Output of a DFT surrogate (not first-principles results)

| compound | symmetry | method | result |
|---|---|---|---|
| InRbC4N4 | I41/a | ML-r²SCAN | m_e* (∥ ab) 4.4 m₀ |
| InCu2Ca3 | P4/mmm | ML-r²SCAN | Im ε_inter at ħω = 0.5 eV 56 |
| RuNiZr2Sb2 | I-42d | ML-r²SCAN | hole eff. mass (c direction) 1.00 m₀ |
| Sb2CrHfS6 | R3 | ML-r²SCAN | largest local spin moment inside an integration sphere 2.81 Bohr magnetons |